{"compound": "Zr7Rh2Te2", "space_group": "Imm2", "method": "ML-r²SCAN", "lowest plasmon [eV]": 16.9}
{"compound": "RuAu₂Al", "space_group": "P4/mmm", "method": "ML-r²SCAN", "interband ε2 (5 eV)": 7.77}
{"compound": "NiSc₅SrTe₂O₃", "space_group": "Imm2", "method": "ML-r²SCAN", "highest plasma frequency [eV]": 2.71}
{"compound": "Rh₂TiTa", "space_group": "P2/m", "method": "ML-r²SCAN", "interband ε2 (2 eV)": 26.6}
{"compound": "P6₃/mmc Nb₂AlC(0001) on a P6̄m2 LiPd(0001) substrate", "method": "ML-r2SCAN+rVV10", "contact potential [eV]": -0.29}
{"compound": "BaSrCuGa", "space_group": "I-43m", "method": "ML-r²SCAN", "hydrostatic bulk modulus [GPa]": 24}
{"compound": "CaPtGe", "space_group": "I41md", "method": "ML-r²SCAN", "unscreened plasma energy of free electrons [eV]": 3.40}
{"compound": "C₁₂H₁₀Cl₂CdN₂", "space_group": "P1̄", "method": "ML-r2SCAN + SOC", "conduction spin splitting coefficient α [eV Å]": 0.0000}